Estimates only: a machine-learned model predicted what each named method would give, and no value below is a calculation or measurement. Some random noise has been added.

For Ti on Si's site next to Zn on Si's site in diamond cubic Si (Fd-3m), the binding energy (positive if they attract) (between neutral defects) expected from ML-predicted DFT-HSE06 is 0.97 eV.
Density functional theory with ML-predicted DFT-HSE06 puts the association energy (energy cost of separating the pair) for neutral pair from neutral constituents for a vacancy of Ge next to interstitial Ag in diamond-cubic Ge (Fd-3m) at 2.9 eV.
The table lists the ML-predicted DFT-HSE06 attachment energy (one extra neutral interstitial joining a neutral cluster, positive if bound) for Fe at an interstitial site added to a complex of one vacancy and three Sb on adjoining lattice sites in diamond cubic silicon as about 2.1 eV.
ML-predicted DFT-HSE06 | interstitial hafnium complexed with interstitial lithium in zincblende SiGe (No. 216, atomically ordered alloy) | binding energy (positive if they attract) (between neutral defects) | 0.5 eV
Here the E_bind (positive means attraction) for neutral defects for Fe on Ge's site next to Ti on Ge's site in diamond-cubic Ge (Fd-3m) is given by ML-predicted DFT-HSE06 as about 1.6 eV.
The binding energy (positive if they attract) (between neutral defects) that ML-predicted DFT-HSE06 assigns to the Ba-Ti pair (Ba_Ge–Ti_i) in α-germanium is 2.3 eV.
Note on the beryllium-zirconium pair (Be_{Si}–Zr_{i}) in diamond cubic Si: binding energy (positive if they attract) (between neutral defects) with ML-predicted DFT-HSE06 is 2.3 eV.
The ML-predicted DFT-HSE06 data give the binding energy (positive if they attract) (between neutral defects) for Al on Si's site next to Sr on Ge's site in zinc-blende SiGe (F-43m, an ordered alloy) as 1.2 eV.
Using ML-predicted DFT-HSE06, we find that the incremental binding energy (separate cluster and interstitial minus the combined complex, all neutral) for a single Au interstitial bound to the dopant-decorated vacancy NV in diamond-cubic germanium is 4.20 eV.
The ML-predicted DFT-HSE06 value of the complex binding energy (neutral pair from neutral constituents, positive means attraction) for a zinc interstitial defect paired with a gold interstitial defect in zinc-blende SiGe (chemically ordered alloy) is 1.6 eV.
Result for an interstitial Ni atom bound to the In2V complex in Ge, ML-predicted DFT-HSE06 level, interstitial trapping energy (energy before capture minus energy after, neutral charge states throughout): about 1.8 eV.
In the ML-predicted DFT-HSE06 description of Fe on Ge's site next to interstitial B in diamond-cubic Ge (Fd-3m), the E_bind (neutral pair from neutral constituents, positive = bound) is 2.4 eV.
ML-predicted DFT-HSE06 | a Bi dopant on a Si site neighboring interstitial Ni in zinc-blende Si0.5Ge0.5 (F-43m, alloy in an ordered configuration) | Eb (neutral defects, > 0 is attractive) | 0.1 eV
Applied to the complex formed by a Mn-for-Ge substitution and a Cr-for-Ge substitution in zinc-blende Si₀.₅Ge₀.₅ (long-range-ordered alloy), ML-predicted DFT-HSE06 gives the E_bind (neutral defects, positive if bound) as 0.41 eV.
In this work, the binding energy of the complex for neutral pair from neutral constituents (positive = bound) for a complex of Ca on the Ge site and Nb on the Si site (Ca(Ge)–Nb(Si)) in zinc-blende Si0.5Ge0.5 (atomically ordered alloy) at the ML-predicted DFT-HSE06 level is about 3.1 eV.
With exchange and correlation described by ML-predicted DFT-HSE06, the binding energy (energy released on pairing) for neutral defects for the Bi-Cr pair (BiSi–CrSi) in zinc blende Si0.5Ge0.5 (an ordered alloy) is about 1.6 eV.
The ML-predicted DFT-HSE06 pair binding energy (energy released on pairing) for neutral defects for a vanadium-for-Ge substitution next to an Al-for-Ge substitution in zincblende SiGe (F4̄3m, ordered arrangement of the alloy atoms) is 1.1 eV.
For a single Al interstitial attached to the Si2V cluster in Ge, the ML-predicted DFT-HSE06 incremental binding energy (separate cluster and interstitial minus the combined complex, all neutral) is about 5.9 eV.
